Property summary for CaSn2PtCl2F8: ML-estimated melting point, 359 K.
For Zr$_2$Al$_3$Si, the room-temperature ML-estimated heat of formation is -0.68 eV/atom.
Caption: TlHo$_{0.85}$Y$_{0.15}$Te$_2$ unit cell. ML-estimated band-gap energy: 0.69 eV.
The room-temperature ML-estimated static dielectric constant for PbPdTeO$_6$ is approximately 18.9.
Recall that the ML-estimated formation enthalpy of Rb$_2$NaNdCl$_6$ is -2.4 eV/atom.
Cu$_{1.66}$Ag$_{0.34}$ZnSnSe$_4$: ML-estimated band gap = 0.87 electron-volts
Parameter used for InAsO4 — ML-estimated elastic constant C44: 63 GPa
We take the ML-estimated bandgap of Ga0.84In0.16N to be 2.73 eV.
The material of interest, LaBrSe, has an ML-estimated E_g of 3.0 electronvolts.
Sm$_{0.08}$La$_{3.92}$Ge$_3$S$_6$O$_6$ is described by an ML-estimated band gap of 3.68 electron volts.
For comparison, B$_2$S$_6$Zn$_3$ (P3m1) has an ML-estimated energy gap of 3.43 eV.
Fe0.8Ga0.2F3 (RT): ML-estimated elastic constant C12 = 16.7 GPa